Surrogate-model predictions

silicon-I, fluorine–copper defect pair (F_i–Cu_i) by ML-predicted HSE06 (remark: shallow levels aren't counted) -> (+2/0) thermodynamic transition level below the conduction band edge 0.87 eV
β-gallium(III) oxide in C2/m, gallium–tantalum defect pair (Ga_i–Ta_Ga) by ML-predicted HSE06 -> binding energy E_b for (Ta_Ga-Ga_i)^{+5} from Ta_Ga^{+2} + Ga_i^{+3} (energy released on pairing) -1.68 eV
rutile titanium dioxide in P4_2/mnm, zinc–hafnium defect pair (ZnTi–HfTi) by surrogate HSE06 (remark: shallow levels aren't counted) -> (0/−2) thermodynamic transition level above the valence band edge 0.63 eV
alpha-quartz silica in P3_221, vacancy–potassium defect pair (VSi–KSi) by ML-predicted HSE06 -> binding energy E_b for neutral defects (energy released on pairing) 5.04 eV
SiC (silicon carbide) in F-43m, tin–vacancy pair moving on the carbon sublattice, 3C, charge state 0 by ML-r²SCAN -> migration barrier 5.38 eV
monoclinic HfO2 in P21/c, Al on Hf's site next to interstitial O by ML-predicted HSE06 -> binding energy E_b for Fermi level at the host's own trapped hole's level (energy released on pairing) 0.87 eV
TaN (tantalum nitride) in P-6m2, copper–vacancy pair moving on the nitrogen sublattice, WC-type by ML-predicted r²SCAN -> migration barrier 4.82 eV
InGaZnO4 in P2/m, K on Zn's site next to Ti on Zn's site, an ordered alloy by surrogate HSE06 -> binding energy E_b for p-type limit, E_F = E_v (energy released on pairing) -0.27 eV
diamond (carbon), chromium–aluminum defect pair (CrC–AlC) by surrogate HSE06 (remark: shallow levels aren't counted) -> (0/−1) thermodynamic transition level below the conduction band edge 1.31 eV
theta-aluminum oxide in C2/m, potassium–silicon defect pair (K_i–Si_Al) by estimated HSE06 -> binding energy E_b for neutral defects (energy released on pairing) 1.85 eV
tungstenite (tungsten disulfide) in P6_3/mmc, selenium–carbon defect pair (SeS–CW) by ML-predicted HSE06 -> binding energy E_b for (C_W-Se_S)^{0} from C_W^{0} + Se_S^{0} (energy released on pairing) 0.14 eV
monoclinic ZrO2 in P21/c, Fe on Zr's site next to Sr on Zr's site by ML-predicted HSE06 (remark: shallow levels aren't counted) -> (−2/−3) thermodynamic transition level above the valence band edge 1.93 eV
α-germanium, silicon–oxygen defect pair (SiGe–OGe) by ML-HSE06 (remark: shallow levels aren't counted) -> (+2/+1) thermodynamic transition level above the valence band edge 0.05 eV
beta-Si3N4 in P63/m, Hf on Si's site next to Sc on Si's site by ML-predicted HSE06 (remark: shallow levels aren't counted) -> (−2/−3) thermodynamic transition level above the valence band edge 5.38 eV
rocksalt magnesium oxide, nickel–carbon defect pair (Ni_i–C_O) by estimated HSE06 -> binding energy E_b for (C_O-Ni_i)^{+2} from C_O^{0} + Ni_i^{+2} (energy released on pairing) 1.6 eV
zincblende SiGe, nitrogen–vacancy defect pair (N_i–V_Ge), ordered mixed crystal by ML-predicted HSE06 -> binding energy E_b for neutral defects (energy released on pairing) 2.61 eV
bixbyite indium(III) oxide in Ia-3, vacancy–cadmium defect pair (VIn–CdIn) by ML-predicted HSE06 -> binding energy E_b for E_F = E_v + E_g/2 (energy released on pairing) 0.68 eV
zincblende aluminum arsenide in F-43m, tellurium–fluorine defect pair (TeAs–FAs) by estimated HSE06 -> binding energy E_b for (F_As-Te_As)^{+1} from F_As^{0} + Te_As^{+1} (energy released on pairing) 0.64 eV
HfZrO4 (HZO) in Pc, magnesium–cadmium defect pair (MgHf–CdHf), ordered mixed crystal by surrogate HSE06 -> binding energy E_b for n-type limit, E_F = E_c (energy released on pairing) -0.51 eV
c-boron arsenide, lithium–fluorine defect pair (Li_i–F_i) by surrogate HSE06 -> binding energy E_b for E_F = E_v + E_g/2 (energy released on pairing) 0.95 eV
rhombohedral LAO in R-3c, vacancy–zinc defect pair (VO–ZnLa) by ML-HSE06 -> binding energy E_b for neutral defects (energy released on pairing) 3.92 eV
wurtzite gallium nitride, fluorine–carbon defect pair (F_i–C_Ga) by ML-HSE06 -> binding energy E_b for neutral defects (energy released on pairing) 4.01 eV
AlN (aluminum nitride) in P6_3mc, migration of the hafnium interstitial, wurtzite, charge state +4 by ML-estimated r²SCAN -> migration barrier 1.86 eV
HfSiO4 (hafnium silicate) in I4_1/amd, sodium–indium defect pair (NaSi–InSi) by ML-predicted HSE06 -> binding energy E_b for (In_Si-Na_Si)^{+1} from In_Si^{0} + Na_Si^{+1} (energy released on pairing) 0.76 eV